Surrogate-model predictions

At the estimated r2SCAN level, He atom at an interstitial site in rock-salt TiC shows a migration barrier of 1.43 eV.

According to ML-HSE06, interstitial As atoms, q = +3 in GaP (zinc-blende) has a migration barrier of 1.54 eV.